Estimated by a model fitted to DFT

surrogate r2SCAN+rVV10 gives a P-3m1 Ag₂F (10-10)/Pm-3m ScF₃ (100) stack (remark: this method failed a lab check: work of separation) an ideal work of separation of 1.1 J/m^2. surrogate r2SCAN+rVV10 predicts that a Cmcm Pd₃Te₂ (010)/Pm-3m TiIr₃ (100) stack has an ideal work of separation of 3.5 J/m^2. surrogate r2SCAN+rVV10 predicts that a Re (0001) coating on Mo-terminated MoB₂ (0001) (remark: this method has passed no lab check, and failed one on pairs that react) has an ideal work of separation of 5.2 J/m^2. surrogate r2SCAN+rVV10 predicts that a P-3m1 Co₂AlSi₂ (0001)/Pmn2₁ Ag₃AsS₄ (010) stack (remark: this method failed a lab check: work of separation) has an ideal work of separation of 1.6 J/m^2. surrogate r2SCAN+rVV10 predicts that P4/mmm FeNi(001) on Cmce Ta3I7(001) (remark: this method failed a lab check: work of separation) has an ideal work of separation of 0.4 J/m^2. surrogate r2SCAN+rVV10 predicts that Fm-3m ZrC(100) on I4/mmm TaNi2(001) has an ideal work of separation of 3.3 J/m^2. surrogate r2SCAN+rVV10 gives Fd-3m Si(100) on Cmcm SnSe(010) an ideal work of separation of 1 J/m^2. surrogate r2SCAN+rVV10 predicts that a P6₃/mmc PtSb (10-10)/Fm-3m MgS (100) stack (remark: this method failed a lab check: work of separation) has an ideal work of separation of 0.3 J/m^2. surrogate r2SCAN+rVV10 gives a Ca (111) coating on MoSi₂ (110) (remark: this method has passed no lab check, and failed one on pairs that react) an ideal work of separation of 2 J/m^2. surrogate r2SCAN+rVV10 predicts that a Pm-3m LaMg (110)/P-3m1 La₂O₃ (0001) stack (remark: this method failed a lab check: work of separation) has an ideal work of separation of 1.1 J/m^2. surrogate r2SCAN+rVV10 predicts that a Fm-3m Ni (100)/Fm-3m BaO (100) stack (remark: this method failed a lab check: work of separation) has an ideal work of separation of 0.8 J/m^2. surrogate r2SCAN+rVV10 predicts that a Pm-3m ThTe (111)/P4mm BaTiO₃ (100) stack (remark: this method failed a lab check: work of separation) has an ideal work of separation of 2.7 J/m^2. surrogate r2SCAN+rVV10 predicts that P63/mmc RhTe(10-11) on R-3m RbTmO2(10-11) (remark: this method failed a lab check: work of separation) has an ideal work of separation of 0.8 J/m^2. surrogate r2SCAN+rVV10 gives a Pm-3m YZn (110)/Fm-3m ThN (100) stack an ideal work of separation of 1.7 J/m^2. surrogate r2SCAN+rVV10 predicts that a P6₃/mmc Ru (10-11)/Pnma NiSi (111) stack has an ideal work of separation of 5 J/m^2. surrogate r2SCAN+rVV10 predicts that a Fm-3m Au (110)/P4₁2₁2 SiO₂ (001) stack (remark: this method failed a lab check: work of separation) has an ideal work of separation of 1.2 J/m^2. surrogate r2SCAN+rVV10 gives a Ni (001) coating on Sn-terminated CaSnO₃ (010) (remark: this method failed a lab check: a work of adhesion's change between two substrates) an ideal work of separation of 2.4 J/m^2. surrogate r2SCAN+rVV10 predicts that a Fd-3m Si (110)/I4₁/a CaMoO₄ (001) stack has an ideal work of separation of 1 J/m^2. surrogate r2SCAN+rVV10 predicts that a P6/mmm YCu₅ (0001)/Pnna SnWO₄ (010) stack (remark: this method failed a lab check: work of separation) has an ideal work of separation of 1.4 J/m^2. surrogate r2SCAN+rVV10 gives a Cmcm Fe₃Al₂Si₄ (001)/P2₁/m Pt₆Si₅ (001) stack an ideal work of separation of 3.7 J/m^2. surrogate r2SCAN+rVV10 predicts that a Fm-3m LaSb (100)/P6₃/mmc Ti₂InN (10-10) stack has an ideal work of separation of 1.1 J/m^2. surrogate r2SCAN+rVV10 predicts that a P6₃/mmc Ti₂GaN (0001)/Pnma PdSi (111) stack has an ideal work of separation of 4.4 J/m^2. surrogate r2SCAN+rVV10 gives Fm-3m Au(100) on Fm-3m Ag(110) an ideal work of separation of 2.4 J/m^2. surrogate r2SCAN+rVV10 gives a Fm-3m PbF₂ (111)/R3m MoS₂ (0001) stack an ideal work of separation of 0.3 J/m^2.